Surrogate-model predictions

Compound & Case & Method & Binding energy (attraction positive) for Be_Ga(0) + Y_Ga(0) → Be_Ga–Y_Ga(0) [eV] \\
\hline
β-Ga2O3 & Be_Ga-Y_Ga complex & ML-predicted HSE06 & 0.31 \\